ML estimates (not first-principles results)

crystal & theory & φ$_{Bn}$ [eV] \\
\hline
CuPd(110) in contact with zircon-type ScPO$_4$(100) & ML-r2SCAN+rVV10 with HSE06 band edges & 2.4 \\